## Br₇NaSnTl₂ (space group #140)
ML-r²SCAN + SOC results
conduction-band spin-splitting constant α: 0.000 eV Å

## Sr6ZnHf(CO3)6 (space group R-3)
ML-r²SCAN + SOC results
conduction-band spin-splitting constant α: 0.000 eV Å

## Ag₂CdS₂Se₂Sn (space group #5)
ML-r²SCAN + SOC results
conduction-band spin-splitting constant α: 0.348 eV Å

## BaSi6O13 (space group P-1)
ML-r²SCAN + SOC results
conduction-band spin-splitting constant α: 0.000 eV Å

## C₁₄H₁₂N₂O₄SeZn (space group #2)
ML-r²SCAN + SOC results
conduction-band spin-splitting constant α: 0.000 eV Å

## Se₃TiTl₂ (space group #11)
ML-r²SCAN + SOC results
conduction-band spin-splitting constant α: 0.000 eV Å

## BeOSrTe (space group #36)
ML-r²SCAN + SOC results
conduction-band spin-splitting constant α: 0.126 eV Å

## K₂MgNb₂O₇ (space group #139)
ML-r²SCAN + SOC results
conduction-band spin-splitting constant α: 0.000 eV Å

## CaO₈TeV₂ (space group #12)
ML-r²SCAN + SOC results
conduction-band spin-splitting constant α: 0.000 eV Å

## Cs₃NaO₇P₂ (space group #1)
ML-r²SCAN + SOC results
conduction-band spin-splitting constant α: 0.053 eV Å

## C₁₄H₁₀AgN₅O₃S₂ (space group #13)
ML-r²SCAN + SOC results
conduction-band spin-splitting constant α: 0.000 eV Å

## Ca₂CsNO₉Ti₂ (space group #13)
ML-r²SCAN + SOC results
conduction-band spin-splitting constant α: 0.000 eV Å

## BeIn₄Mg₂O₂₄P₆ (space group #2)
ML-r²SCAN + SOC results
conduction-band spin-splitting constant α: 0.000 eV Å

## B₂₄H₂₉K₄Pd₂Rb (space group #2)
ML-r²SCAN + SOC results
conduction-band spin-splitting constant α: 0.000 eV Å

## Ba₂O₄Pd (space group #91)
ML-r²SCAN + SOC results
conduction-band spin-splitting constant α: 0.078 eV Å

## Ag₇Al₇Te₁₉Ti (space group #1)
ML-r²SCAN + SOC results
conduction-band spin-splitting constant α: 0.224 eV Å